Estimated by a model fitted to DFT

Crystal & Symmetry & System & Functional & Remark & Result \\
\hline
anatase TiO2 & I41/amd & complex of Ag in place of one Ti atom and a Ni_i interstitial & ML-estimated HSE06 & shallow levels aren't counted & location of ε(-1/-2) above the valence band edge 2.71 eV \\
β-Ga2O3 & C2/m & complex of a vacant Ga site and a C atom at an interstitial site & ML-HSE06 & shallow levels aren't counted & energy of the +2/+1 transition above the valence band top 1.32 eV \\
3C-SiC & - & one Be atom in an interstitial position directly beside the Cr interstitial & surrogate HSE06 & shallow levels aren't counted & transition level for +1/0 relative to the VBM 2.15 eV \\
2H-WS2 & - & sulfur-site carbon complexed with vanadium at an interstitial site & ML-HSE06 & shallow levels aren't counted & transition level above valence band (+1/0) 0.56 eV \\
α-Al2O3 & - & C at an O site next to interstitial O & ML-HSE06 & shallow levels aren't counted & -1/-2 level, VBM-referenced 5.37 eV \\
silicon & - & Cl on the Si site next to S in place of one Si atom & ML-estimated HSE06 & shallow levels aren't counted & position of the +2/+1 level above the VBM 0.56 eV \\
wurtzite ZnO & - & Cu on Zn's site next to Mo on Zn's site & ML-predicted HSE06 & shallow levels aren't counted & ε(+1/0) above the valence band maximum 2.35 eV \\
monoclinic HfO2 & P21/c & Ag_Hf substitution next to P at a Hf site & estimated HSE06 & shallow levels aren't counted & (+2/+1) level measured from the valence band maximum 0.27 eV \\
h-BN & P63/mmc & single S atom replacing N directly beside the Ta_B substitutional defect & ML-estimated HSE06 & shallow levels aren't counted & E(+3/+2) − E_VBM 1.3 eV \\
baddeleyite (ZrO2) & - & In_Zr-Lu_Zr pair & ML-predicted HSE06 & shallow levels aren't counted & transition level above valence band (0/-2) 1.17 eV \\
rutile GeO2 & - & first-neighbour pair formed by substitutional Ti on the Ge site and As occupying one O site & ML-estimated HSE06 & shallow levels aren't counted & transition level above valence band (0/-1) 2.35 eV \\
β-Si3N4 & - & V_Si defect paired with Hf at a site normally held by Si at nearest-neighbour distance & surrogate HSE06 & shallow levels aren't counted & 0/-1 level relative to the VBM 1.06 eV \\